Machine-learning estimates, not calculations

{"formula": "β-Ga2O3", "case": "Ta-on-Ga substitution immediately neighbouring Mg on the Ga sublattice", "xc": "surrogate HSE06", "binding energy for all-neutral constituents [eV]": 3.57}
{"formula": "silicon", "case": "nearest-neighbor pair of interstitial K and Sb at a Si site", "xc": "estimated HSE06", "binding energy (positive if they attract) (Fermi level at the conduction band's bottom) [eV]": -0.12}
{"formula": "bulk hexagonal BN", "case": "Br_N-Zn_B complex", "xc": "surrogate HSE06", "binding energy at E_F = mid-gap [eV]": 3.16}
{"formula": "alpha-Al2O3", "sg": "R-3c", "case": "Be_Al-F_O complex", "xc": "estimated HSE06", "binding energy of the neutral pair [eV]": 7.89}